Estimated by a model fitted to DFT

Formula, Theory, Separation work [J m-2]
monoclinic BiVO4(010) covered by β-TeO3(01-12), ML-r²SCAN+rVV10, 1.88
Fm-3m NaCl(100) on Ibam SiSe2(110), ML-r²SCAN+rVV10, 0.16